Estimates, from a fitted model

Columns: ML-estimated thermal conductivity κ [W/mK]; ML-estimated atomic volume [Å³ per atom]; ML-estimated enthalpy of formation [eV/at.]; ML-estimated compression modulus [gigapascals]; ML-estimated melting temperature [K]
LiAlCdO₃ [P6̄, No. 174] | 4.95 11.5 -2.4 103 1618
Zn₀.₈Mg₀.₂Se | 4.39 23 -1.0 61 1620
Pb₄O₇ | 4.39 14.3 -1.0 126 1333
CsCuF₃ | 1.28 17.0 -2.4 30.2 964
Ca₄HoAl₆P₃O₂₂ | 2.04 11.7 -3.4 118 1791
Mg2.85Ba0.15As2 [Ia-3] | 2.82 24 -0.79 52 1630
Yb0.96Sc1.04Si2O7 [C2/m] | 5.1 12.0 -3.5 158 2172
NbSbIr | 7.0 19.2 -0.44 176 1869
Na2Nb2Fe5S12 | 1.81 19.1 -0.9 48.7 1245
NbAuSi₂ | 19.0 15.6 -0.39 168 1618
RbBiTe₂ | 0.68 38 -0.61 27.6 1025
CaBe₂Sb₂ | 7.3 22 -0.43 57 1476
AgRu₄As₁₂ | 4.90 17.8 -0.30 130 1327
Al₀.₈₇B₀.₁₃N | 10.6 10.1 -1.5 214 2162
Nd₀.₈₅Y₀.₁₅OBr | 1.90 20 -3.3 58 1608
SrCu₂Se₂ | 1.29 21 -1.0 59 1418
LaMnS3 | 1.24 21 -1.7 70 1589
Be₀.₀₁Cd₀.₉₉Se | 5.3 28 -0.72 53 1461
Cu0.68Ag0.3In0.8La0.2Te2 | 0.78 30 -0.47 38.3 1062
Sn0.25Ga0.75 | 48.1 21 -0.04 55 387
Mn3FeSn6Te13 | 0.77 30 -0.32 31.6 865
CoOBr | 5.8 17.7 -0.9 32.1 1020
AgCrTe4 | 3.09 27 -0.23 41.4 999
MnC₀.₆Se₀.₄O₃ | 1.98 12.2 -1.6 75 1118
Zr1.12Ir0.9506Rh0.0294Sb0.9 | 7.4 20 -1.0 158 2109
Sr₄ErB₃O₁₀ | 1.56 13.5 -3.3 81 1804
KNdV₂O₇ | 1.77 15.5 -2.8 51 1314
VOsSb | 10.7 18.1 -0.21 159 1786
Mg2Sn0.4Si0.6 | 4.03 23 -0.25 49.5 1238
Mg(AlSe₂)₂ | 2.54 24 -1.2 44.3 1368
CuLiSe [Cmc2₁, No. 36] | 1.87 16.5 -0.80 56 1225
BaGeO₅Zr [C2/c, No. 15] | 2.44 15.0 -3.1 95 1919